At the ML-r2SCAN level, MgCoIn2 (space group Cm, No. 8) shows a bulk resistivity at room temperature of 41.3 uOhm cm.

According to ML-r2SCAN, Zr5Ti5B12 (space group Cmmm, No. 65) has a bulk resistivity at room temperature of 21.5 uOhm cm.

According to ML-r2SCAN, BaNi2P2 (space group P4/mmm) has a bulk resistivity at room temperature of 28.1 uOhm cm.

At the ML-PBEsol with spin–orbit coupling level, Nb3AsTe3 (space group P63/m, No. 176) shows a bulk resistivity at room temperature of 116 uOhm cm.

According to ML-r2SCAN, CaCuAl6 (space group P4/mmm, No. 123) has a bulk resistivity at room temperature of 12.7 uOhm cm.

According to ML-PBEsol with spin–orbit coupling, Mg2Cu4PtAu (space group Pmmn, No. 59) has a bulk resistivity at room temperature of 5.8 uOhm cm.

At the ML-PBEsol with spin–orbit coupling level, Bi3GaTe6 (space group P-3m1, No. 164) shows a bulk resistivity at room temperature of 123 uOhm cm.

According to ML-r2SCAN, SrFe2Si2 (space group I4/mmm, No. 139) has a bulk resistivity at room temperature of 49 uOhm cm.